Estimates, from a fitted model

compound | ML-estimated compression modulus [gigapascals]
Sm₁.₉₆Nd₀.₀₄Ir₂O₇ 200
Ce2In2CuO7 140
Dy₃Ni₂O₇ [Cmcm, No. 63] 160
Al₂Nb₃C 200
Al₂Fe₃C₃O₁₂ 130
BaRh3Si 100
HAg₃(RhO₃)₂ 110
EuFe2 80